{"compound": "Sr3In2O6", "space_group": "#139", "system": "P(O) defect", "method": "ML-r2SCAN with HSE06 band edges", "remark": "further charges may be stable", "(+1/0) donor level above the valence band [eV]": 1.65}
{"compound": "Ga2AlSb3", "space_group": "#119", "system": "Si(Al) defect", "method": "ML-r2SCAN+rVV10 with HSE06 band edges", "remark": "further charges may be stable", "(+1/0) donor level above the valence band [eV]": 1.14}
{"compound": "ZnInGaAs2S", "space_group": "#8", "system": "Cr(Ga) defect", "method": "ML-HSE06", "remark": "further charges may be stable", "(+1/0) donor level above the valence band [eV]": 0.01}
{"compound": "K3BAs2", "space_group": "#15", "system": "La(K) defect", "method": "ML-DD-RSH-CAM", "remark": "further charges may be stable", "(+1/0) donor level above the valence band [eV]": 2.08}
{"compound": "YMoN3", "space_group": "Pna21, orthorhombic", "system": "substitutional manganese impurity at the yttrium site", "method": "ML-r2SCAN with HSE06 band edges", "remark": "further charges may be stable", "(+1/0) donor level above the valence band [eV]": 0.88}
{"compound": "ZnRh2Se4", "space_group": "#227", "system": "Mn(Zn) defect", "method": "ML-HSE06", "remark": "further charges may be stable", "(+1/0) donor level above the valence band [eV]": 0.01}
{"compound": "BeCO2", "space_group": "#122", "system": "V(O) defect", "method": "ML-HSE06", "remark": "further charges may be stable", "(+1/0) donor level above the valence band [eV]": 2.30}
{"compound": "KNa2BO3", "space_group": "#59", "system": "Sr(K) defect", "method": "ML-HSE06", "remark": "further charges may be stable", "(+1/0) donor level above the valence band [eV]": 4.59}
{"compound": "Y6WO12", "space_group": "R-3", "system": "W on Y's site", "method": "ML-r2SCAN with HSE06 band edges", "remark": "further charges may be stable", "(+1/0) donor level above the valence band [eV]": 3.70}
{"compound": "MgSnN2", "space_group": "#122", "system": "Al(Mg) defect", "method": "ML-r2SCAN with HSE06 band edges", "remark": "further charges may be stable", "(+1/0) donor level above the valence band [eV]": 2.11}
{"compound": "half-Heusler HoPdBi", "system": "Te(Bi) defect", "method": "ML-r2SCAN with HSE06 band edges", "remark": "further charges may be stable; 4f levels left out", "(+1/0) donor level above the valence band [eV]": 0.18}
{"compound": "AlF3", "space_group": "#167", "system": "S(F) defect", "method": "ML-HSE06", "remark": "further charges may be stable", "(+1/0) donor level above the valence band [eV]": 3.80}